1. Cu2AgP6 [P21/c]: ML-HSE06 estimated E_gap 1.4 eV
2. CuSi2P3 [No. 9], point defect Mg_Cu, under the most favorable growth conditions for the defect: ML-r²SCAN with HSE06 band edges (remark: further charges may be stable) E_form (EF at midgap) 0.7 eV
3. TiSnO4 [No. 189]: ML-r²SCAN shear modulus of elasticity 98 GPa
4. film of a-Ca0.7Si0.3O1.11N0.12 on GaN: ML-r²SCAN with hybrid band edges (remark: a learned potential made the glass; this method failed a lab check) barrier height for electrons going from GaN to Ca0.7Si0.3O1.11N0.12 1.8 eV
5. La2Co2O7 [No. 88]: ML-r²SCAN+U, with HSE06's ε∞ static εr 26
6. Ba8IrPdPt2 [No. 65]: ML-r²SCAN plasma frequency 2.0 eV
7. Lu4AlP3 [P63/mmc], neutral P vacancy, P-rich: ML-r²SCAN E_f 4.2 eV
8. Hf2Au/3C-SiC(110) Schottky junction: ML-r²SCAN interfacial energy 1.5 J/m^2
9. La4Ca3Mg [No. 123]: ML-r²SCAN plasma frequency 2.2 eV
10. Cu3Ga7 [No. 229], one gallium and one copper atom with their lattice sites swapped, charge: 0: ML-r²SCAN ΔE for site exchange of a nearby atom pair 0.9 eV
11. ZrIrIn2 [No. 63], (1 5 0) slab: ML-r²SCAN surface energy σ 1.2 J/m^2
12. caesium calcium iodide [No. 62]: ML-r²SCAN+rVV10 (remark: without LO-TO splitting) ω_max(Γ) 193 cm⁻¹